Estimated by a model fitted to DFT

{"compound": "cubic calcium fluoride", "system": "As–Cu complex (AsF–CuCa)", "method": "estimated HSE06", "remark": "shallow levels aren't counted", "trap level E_t − E_v (−/2−) [eV]": 5.54}
{"compound": "sinoite (disilicon dinitride oxide)", "system": "B–F complex (BSi–FN)", "method": "ML-predicted HSE06", "pair binding energy (> 0 is attractive) for Fermi level at the conduction band minimum [eV]": -1.61}
{"compound": "hexagonal La2O3", "space_group": "P-3m1", "system": "B on La's site next to interstitial Li", "method": "surrogate HSE06", "remark": "shallow levels aren't counted", "trap level E_t − E_v (−/2−) [eV]": 4.87}
{"compound": "cuprite (copper(I) oxide)", "system": "C–In complex (CO–InCu)", "method": "ML-predicted HSE06", "remark": "shallow levels aren't counted", "trap level E_t − E_v (+/0) [eV]": 0.17}